Surrogate-model predictions

We ran estimated r²SCAN+rVV10 on B-ended TaB2(0001) with an Y(0001) overlayer (remark: this method has passed no lab check, and failed one on pairs that react) and found that its reversible work per unit area to separate the interface into two free surfaces is 4.33 J/m².

We ran estimated r²SCAN+rVV10 on Ga(010) on PtCoO2(01−12) (delafossite structure) (remark: this method has passed no lab check, and failed one on pairs that react) and found that its reversible work per unit area to separate the interface into two free surfaces is 2.26 J/m².

We ran estimated r²SCAN+rVV10 on I4/mmm NbGa3(112) on Pnma LaGaO3(100) (remark: this method failed a lab check: work of separation) and found that its work per unit area to separate the interface into two free surfaces is 1.18 J/m².

We ran estimated r²SCAN+rVV10 on a TiSb2(112) (I4/mcm)/HgF2(110) (Fm-3m) stack (remark: this method failed a lab check: work of separation) and found that its work per unit area to separate the interface into two free surfaces is 2.49 J/m².

We ran estimated r²SCAN+rVV10 on a NdOCl(001) (P4/nmm)/IrP3(100) (Im-3) stack and found that its work per unit area to separate the interface into two free surfaces is 0.34 J/m².

We ran estimated r²SCAN+rVV10 on P4/mmm MnIr(112) on P-3m1 Ge2Sb2Te5(0001) (remark: this method failed a lab check: work of separation) and found that its work per unit area to separate the interface into two free surfaces is 1.72 J/m².

When R-3m KDyS2(10-11) on P63/mmc LiNbO2(0001) is calculated with estimated r²SCAN+rVV10, the work per unit area to separate the interface into two free surfaces is 0.87 J/m².

We ran estimated r²SCAN+rVV10 on a SrSn(001) (Cmcm)/Ru(0001) (P63/mmc) stack and found that its work per unit area to separate the interface into two free surfaces is 2.23 J/m².

When a TaP(103) (I41md)/NiGe(101) (Pnma) stack is calculated with estimated r²SCAN+rVV10, the work per unit area to separate the interface into two free surfaces is 3.06 J/m².

We ran estimated r²SCAN+rVV10 on Fm-3m BaO(100) on I41/amd TiO2(112) and found that its work per unit area to separate the interface into two free surfaces is 0.57 J/m².

We ran estimated r²SCAN+rVV10 on a Co(111) (Fm-3m)/Tl(10-10) (P63/mmc) stack and found that its work per unit area to separate the interface into two free surfaces is 2.04 J/m².

When a TiN(100) (Fm-3m)/PrMg(111) (Pm-3m) stack is calculated with estimated r²SCAN+rVV10, the work per unit area to separate the interface into two free surfaces is 1.56 J/m².

When a Zr3AlN(001) (Cmcm)/Sn(101) (I41/amd) stack is calculated with estimated r²SCAN+rVV10, the work per unit area to separate the interface into two free surfaces is 2.46 J/m².

We ran estimated r²SCAN+rVV10 on a SrTiO3(110) (Pm-3m)/Rb2HgO2(001) (I4/mmm) stack and found that its work per unit area to separate the interface into two free surfaces is 0.27 J/m².

We ran estimated r²SCAN+rVV10 on a TiW(111) (Fd-3m) [bcc (111)]/InS(010) (Pnnm) stack (remark: this method failed a lab check: work of separation) and found that its work per unit area to separate the interface into two free surfaces is 3.69 J/m².

We ran estimated r²SCAN+rVV10 on a BaPd(111) (Cmcm)/InTe(111) (Fm-3m) stack and found that its work per unit area to separate the interface into two free surfaces is 1.28 J/m².